Within ML-r²SCAN, RaMnOS (space group Cmc2₁) is found to have a hole mass of 6.6 m_e. Within ML-r2SCAN+rVV10, Tl₂H₈C₁₀SN₄O₇ (space group P2₁2₁2₁) is found to have a hole mass of 7.8 m_e. Al2GeTe (space group I-42d) was studied in ML-r2SCAN+rVV10, where its hole mass equals 0.47 m_e. Within ML-r2SCAN+rVV10, C₁₀H₁₂AgF₄P₂TaO₃ (space group Cmme) is found to have a hole mass of 2.93 m_e. Within ML-r2SCAN+U, Sr₃MnZr₂O₉ (space group P-3m1) is found to have a hole mass of 2.29 m_e. Within ML-r²SCAN, Mg3Cd2Ge2AsP5 (space group C2) is found to have a hole mass of 0.55 m_e. Within ML-r2SCAN+rVV10, TlYS₂ (space group R-3m) is found to have a hole mass of 0.36 m_e. Ag₂Ge₂O₅ (space group Pna2₁) was studied in ML-r²SCAN, where its hole mass equals 7.6 m_e. Within ML-r2SCAN+U, BaNi(NbO₄)₂ (space group P-1) is found to have a hole mass of 3.6 m_e. K₃BiSb₂O₆ (space group P-3m1) was studied in ML-r²SCAN, where its hole mass equals 0.50 m_e. Sr₂AlPO₆ (space group Fm-3m) was studied in ML-r2SCAN+rVV10, without spin-orbit coupling, averaged at 300 K, over all directions, where its average effective mass of holes equals 1.59 m_e. Within ML-r2SCAN+U, Mg₃₀CrVO₃₂ (space group P4/mmm) is found to have a hole mass of 35 m_e. FeC(CH) (space group P21/c) was studied in ML-r2SCAN+U, where its hole mass equals 3.21 m_e. Within ML-r2SCAN+rVV10, AlPSe₄ (space group P-42c) is found to have a hole mass of 1.20 m_e. Ca₃CdZnAs₂S₂ (space group R3m) was studied in ML-r2SCAN+rVV10, where its hole mass equals 0.43 m_e. Within ML-r2SCAN+rVV10, RbLi₂(NH₂)₃ (space group Cmcm) is found to have a hole mass of 2.26 m_e. Within ML-r²SCAN, KLiBaF₄ (space group Cmcm) is found to have a hole mass of 4.5 m_e. Within ML-r2SCAN+U, Lu₂MgCaO₆ (space group C2/m) is found to have a hole mass of 2.77 m_e. CsNbF₆ (cesium hexafluoroniobate) (space group P4₂/mcm) was studied in ML-r²SCAN, where its hole mass equals 14.7 m_e. Mg2Sc2Te5 (space group Cm) was studied in ML-r²SCAN, where its hole mass equals 0.45 m_e. Within ML-r2SCAN+U, ScZrMoO₆ (space group P4₂nm) is found to have a hole mass of 6.2 m_e. Fe₂UO₆ (space group C222) was studied in ML-r2SCAN+U, where its hole mass equals 2.52 m_e. Within ML-r2SCAN+rVV10, K3AgRb2Cl6 (space group C2/m) is found to have a hole mass of 14.6 m_e. Within ML-r²SCAN, Ca₂CeCl₈ (space group Immm) is found to have a hole mass of 2.90 m_e.